Estimated by a model fitted to DFT

| compound | functional | remark | work of separation [J/m²] |
|---|---|---|---|
| P-62m SrAs (10-10) on a Fd-3m ZnRh$_{2}$O$_{4}$ (110) substrate | estimated r²SCAN+rVV10 | - | 3.39 |
| Au(001) on Ni2Si(100) (Co2Si structure) | estimated r²SCAN+rVV10 | this method has passed no lab check, and failed one on pairs that react | 2.68 |